Read every value below as a machine-learned estimate of what the stated method would give, not as a calculation or measurement. Some random noise has been added.

Property: relaxed adhesion energy (work per area to split the interface, minimized over which surface keeps the impurity); system: Nb(110) deposited over C at an areal density of 10.7 nm^-2 on MgTiO3(10-14) (ilmenite structure) (remark: not checked against measurements); ML-estimated r2SCAN value: 0.3 J/m².
Estimated work of separation (relaxed, with the impurity staying on whichever surface gives the lower energy) for an overlayer of RuAl(110) on rock salt-type VC(110) with Zr at a dose of 8.3e14 cm^-2 at the buried interface (remark: this method has passed no lab check, and failed one on pairs that react) (ML-estimated r2SCAN+rVV10): about 3.9 J/m².
ML-estimated r2SCAN puts the segregation energy (energy change on moving the dopant from inside the semiconductor to its most stable interface site) for the Nb_i defect at the buried interface of YB2 (relaxed from COD 1510853)-covered Si(111) (remark: an idealized interface) at -0.9 eV.
At the ML-estimated HSE06 level, the pair stabilization energy (energy saved by combining two neutral defects into a neutral complex) for an interstitial Ru atom immediately neighbouring a single P atom replacing Hf in hafnon, HfSiO4 is about 4.4 eV.
